Surrogate-model predictions

- ScNi2(110)/tetragonal PbTiO3(100) interface: estimated r2SCAN+rVV10 (remark: this method failed a lab check: work of separation) interface separation energy 2.93 J/m2
- TiAl(101)–MoN-ended MoN(11−20) interface: estimated r2SCAN+rVV10 (remark: this method has passed no lab check, and failed one on pairs that react) work of interfacial separation per unit area 4.23 J/m2